Estimated by a model fitted to DFT

| Formula | Theory | Remark | Result |
|---|---|---|---|
| CuSe2(010)/Cu(100) interface | ML-estimated r2SCAN+rVV10 | - | work of separation per unit area 1.64 J m⁻² |
| NbIr(101)/CuAl2(211) interface | ML-estimated r2SCAN+rVV10 | - | work of separation per unit area 3.84 J m⁻² |
| ZrRu(111)/Nd2O2Se(01-11) interface | ML-estimated r2SCAN+rVV10 | this method failed a lab check: work of separation | work of separation per unit area 1.87 J m⁻² |
| Ni2In3(10-10)/NbO(100) interface | ML-estimated r2SCAN+rVV10 | - | work of separation per unit area 2.92 J m⁻² |
| IrGe(011)/TaB(010) interface | ML-estimated r2SCAN+rVV10 | - | work of separation per unit area 4.21 J m⁻² |
| LaGaO3(120)–Ag(001) interface | ML-estimated r2SCAN+rVV10 | this method failed a lab check: a work of adhesion's change between two substrates | interface separation energy 0.81 J m⁻² |
| ScSe(100)/TiO(201) interface | ML-estimated r2SCAN+rVV10 | - | work of separation per unit area 1.31 J m⁻² |
| WTe2(001)/V2O5(001) interface | ML-estimated r2SCAN+rVV10 | this method failed a lab check: work of separation | work of separation per unit area 0.34 J m⁻² |
| BiInO3(110)/Sr2Sn(001) interface | ML-estimated r2SCAN+rVV10 | - | work of separation per unit area 1.71 J m⁻² |
| PdSi(011)/Ti2GaN(0001) interface | ML-estimated r2SCAN+rVV10 | - | work of separation per unit area 3.98 J m⁻² |
| Mo3Al2C(100)/Co2MnSn(100) interface | ML-estimated r2SCAN+rVV10 | - | work of separation per unit area 4.91 J m⁻² |
| ZrNi3(10-10)/RbSmS2(0001) interface | ML-estimated r2SCAN+rVV10 | this method failed a lab check: work of separation | work of separation per unit area 0.42 J m⁻² |
| Cr3C(011)/NdRhO3(100) interface | ML-estimated r2SCAN+rVV10 | this method failed a lab check: work of separation | work of separation per unit area 4.34 J m⁻² |
| Fe(110)/Zn2PN3(100) interface | ML-estimated r2SCAN+rVV10 | this method failed a lab check: work of separation | work of separation per unit area 1.85 J m⁻² |
| LaCuO2(01-12)/BaMg2Bi2(10-11) interface | ML-estimated r2SCAN+rVV10 | - | work of separation per unit area 0.78 J m⁻² |
| Cu(111)/KTaO3(110) interface | ML-estimated r2SCAN+rVV10 | this method failed a lab check: work of separation | work of separation per unit area 0.94 J m⁻² |
| W5Si3(110)/Pt2Si(112) interface | ML-estimated r2SCAN+rVV10 | - | work of separation per unit area 3.54 J m⁻² |
| CaMg2N2(0001)/CaCrO4(100) interface | ML-estimated r2SCAN+rVV10 | - | work of separation per unit area 0.95 J m⁻² |
| HfH2(101)/Y2C3(110) interface | ML-estimated r2SCAN+rVV10 | - | work of separation per unit area 1.72 J m⁻² |
| ScS(100)/Na2PtO2(011) interface | ML-estimated r2SCAN+rVV10 | this method failed a lab check: work of separation | work of separation per unit area 0.5 J m⁻² |
| Li(110)/YPt3(100) interface | ML-estimated r2SCAN+rVV10 | - | work of separation per unit area 3.78 J m⁻² |
| MgPd(111)/HfW2(100) interface | ML-estimated r2SCAN+rVV10 | - | work of separation per unit area 4.01 J m⁻² |
| P6/mmm ZrB2(10-11) on R-3m AgScO2(01-12) | ML-estimated r2SCAN+rVV10 | this method failed a lab check: work of separation | work of separation per unit area 2.04 J m⁻² |
| Mo(110)/K2SnCl6(110) interface | ML-estimated r2SCAN+rVV10 | this method failed a lab check: work of separation | work of separation per unit area 1.54 J m⁻² |
| P63mc BeO(11-20) on R-3m Ca2Pt3O8(0001) | ML-estimated r2SCAN+rVV10 | - | work of separation per unit area 0.52 J m⁻² |
| Ti2InN(0001)/Mo(111) interface | ML-estimated r2SCAN+rVV10 | - | work of separation per unit area 4.5 J m⁻² |
| BaS(100)/BaHI(001) interface | ML-estimated r2SCAN+rVV10 | - | work of separation per unit area 0.33 J m⁻² |
| RuO2(101)–Mg(0001) interface | ML-estimated r2SCAN+rVV10 | this method has passed no lab check, and failed one on pairs that react | interface separation energy 3.17 J m⁻² |
| Pt2Si3(0001)/RbF(100) interface | ML-estimated r2SCAN+rVV10 | this method failed a lab check: work of separation | work of separation per unit area 0.61 J m⁻² |
| Sb(0001) on N-ended Ta2N(0001) (ε-Fe2N structure) | ML-estimated r2SCAN+rVV10 | this method has passed no lab check, and failed one on pairs that react | interface separation energy 0.42 J m⁻² |
| TiRe(100)/KGa3(112) interface | ML-estimated r2SCAN+rVV10 | this method failed a lab check: work of separation | work of separation per unit area 3.1 J m⁻² |
| R-3m RbSmSe2(10-14) on P-3m1 SrMg2Sb2(0001) | ML-estimated r2SCAN+rVV10 | - | work of separation per unit area 0.66 J m⁻² |